# A fitted model's guesses for real and hypothetical materials

When a Co substitutional on Cd (CoCd) in Ag2 Cd1 Si1 Te4 [I-42m] (growth conditions giving the lowest defect formation energy) is calculated with ML-r2SCAN+rVV10 with HSE06 band edges (remark: further charges may be stable), the ΔH_f (E_F = E_VBM + E_g/2) is 0.92 eV.

We ran ML-r2SCAN+rVV10 with HSE06 band edges on a Si substitutional on Al (SiAl) in silver aluminum selenide AgAlSe2 [I-42d] (growth conditions giving the lowest defect formation energy) (remark: further charges may be stable) and found that its ΔH_f (E_F = E_VBM + E_g/2) is 0.55 eV.